compound; symmetry; case; functional; remark; result
Al1 Ge1 Hg1 O6 Sc1; C2; -; ML-r²SCAN; -; ion-clamped dielectric constant (r²SCAN) 3.9
amorphous silicon boron oxide (Si0.93B0.07O1.965); -; -; ML-r²SCAN with HSE06's shift; "a learned potential made the glass; this method failed a lab check"; estimated Tauc gap energy E_T 8.2 eV
monolayer ZrS3 on a Pd (100) electrode; -; -; ML-r²SCAN+rVV10; -; unrelaxed interfacial cleavage energy 2.3 J/m²
AlN (0001) with a Pd3B overlayer; -; -; ML-r²SCAN; -; interface energy E_int 1.9 J/m²
ordered CdSe0.25S0.75; Pmn21; F substitutional on Se; ML-HSE06; further charges may be stable; (+/0) thermodynamic transition level above the valence band edge 2.0 eV
C12H13HgNO6S2; P21; -; ML-r²SCAN+rVV10; -; bulk modulus 16 GPa
Cd2 Mg1 S1 Se2; Cmc21; (010) facet; ML-r²SCAN+rVV10; -; IP 6.4 eV
scandium hafnium nitride Sc2Hf7N10; C2/m; neutral Sc vacancy, Sc-rich chemical potentials; ML-r²SCAN; -; ΔE_f 3.9 eV
As2 Ba2 Ca2 O1; I4/mmm; (102) facet; ML-r²SCAN; -; IP 2.8 eV
strontium tantalum hydride SrTa2H6; Cc; (31-1) facet; ML-r²SCAN; -; workfunction 3.2 eV
lanthanum molybdenum oxide La2MoO6; Pca21; -; ML-r²SCAN; without LO-TO splitting; highest-frequency Γ mode without LO–TO splitting 881 cm⁻¹
intermetallic Mn5Pd; Cmmm; (201) facet; ML-RPBE; -; RPBE-calculated chlorine adsorption energy ΔE_Cl* -1.5 eV
barium yttrium zinc oxide Ba3Y2Zn5O11; Pna21; -; ML-r²SCAN; -; hole eff. mass 4 mₑ
Sr4SnGe3S8; P63/mmc; -; ML-r²SCAN; -; bulk modulus 44 GPa
Hf-terminated SrHfO3 (010) (orthorhombic perovskite type) covered by Pd (111); -; -; ML-r²SCAN+rVV10 with HSE06 band edges; -; electron barrier height 3.2 eV
Cu2 Ge1 S2 Se2 Zn1; P-1; -; ML-TASK; -; estimated band-gap energy 1.1 eV
CaF2 (111) on top of cubic GeTe (100); -; -; ML-r²SCAN+rVV10 with HSE06 band edges; -; valence band offset of CaF2 with respect to GeTe -5.6 eV
As4 Bi1 Ni4 P3 Y5; P4/nmm; -; ML-r²SCAN; -; shear modulus of elasticity 53 GPa
Co9 Ge9 K1 Mg4 O36; P1; -; ML-r²SCAN; -; bulk modulus 100 GPa
CaO (100) on top of MgF2 (110); -; -; ML-r²SCAN+rVV10 with HSE06 band edges; -; valence band offset of CaO with respect to MgF2 5.2 eV
Cu3PSe3S; Cm; In on Cu's site, in the growth that favours it most; ML-r²SCAN with HSE06 band edges; further charges may be stable; defect formation energy at mid-gap 2.1 eV
iron molybdenum selenide FeMo2Se4; P-1; -; ML-r²SCAN+rVV10; without LO-TO splitting; highest-frequency Γ mode without LO–TO splitting 317 cm⁻¹
Co2 Ir10 Ru1 Si2 Sm1; P-4m2; -; ML-r²SCAN; -; shear modulus of elasticity 131 GPa
magnesium zinc sulfide Mg2ZnS3; Cc; N substitutional on S; ML-r²SCAN with HSE06 band edges; further charges may be stable; (0/-) thermodynamic transition level above the valence band edge 1.1 eV